Learned estimates of DFT results for known or invented materials:

When P21/c Ba3P14(010) on R3m MoS2(0001) is calculated with ML-r2SCAN+rVV10 with HSE06 band edges, the VBM of Ba3P14 relative to MoS2 is -0.09 eV.
We ran ML-r²SCAN on the (01-1) surface of Mn6Ni17Ir3 (P-1) and found that its electron work function is 4.78 eV.